| Crystal | Symmetry | Case | Method | Result |
|---|---|---|---|---|
| Hf₃CdNiS₇ | P6₃/mmc | - | ML-r²SCAN | mean linear thermal expansion at 300 K 12 ppm/K |
| TlMgVBr₆ | C2 | (001) surface, from the bulk band edges | ML-HSE | ionization potential 6.5 eV |
| SrAlGeBO₆ | P2₁/c | - | ML-HSE | predicted band gap 6.0 eV |
| AlInAs₂(100) (P4̄m2) [zincblende (110)]/PbZrO₃(100) (Pbam) interface, coincidence cell 2 | - | - | ML-r2SCAN+rVV10 with HSE06 band edges | valence offset (film less substrate) 0.9 eV |